Values estimated by a neural network for possibly hypothetical materials (not calculations)

Q: What does ML-r2SCAN+rVV10 give for triclinic C20H12MnN8Pt (P-1, triclinic)?
A: The CBM effective mass is 4.4 m_e.

Q: What does ML-r2SCAN+rVV10 give for tetragonal Ba4Sn2As2Se3S2 (I-42d, tetragonal)?
A: The CBM effective mass is 0.59 m_e.

Q: What does ML-r2SCAN+rVV10 give for orthorhombic LaZnInSe3 (Cmcm, orthorhombic)?
A: The CBM effective mass is 0.69 m_e.

Q: What does ML-r2SCAN+U+rVV10 give for monoclinic CoFeH6 (C2/m, monoclinic)?
A: The CBM effective mass is 1.33 m_e.

Task: estimate the ML-r²SCAN result for monoclinic Ra4Co3O10 (P21/c, monoclinic).
Answer: CBM effective mass 26.1 m_e

Q: What does ML-r2SCAN+rVV10 give for triclinic Si24H12B2N4O4 (P-1, triclinic)?
A: The CBM effective mass is 0.93 m_e.

Task: estimate the ML-HSE06 with spin-orbit coupling where it matters, over all directions result for orthorhombic NdTaON2 (Fmmm, orthorhombic).
Answer: CBM effective mass 0.39 m_e

Q: What does ML-r2SCAN+rVV10 give for K3Cu3Nb2S8 (C2/c)?
A: The CBM effective mass is 4.1 m_e.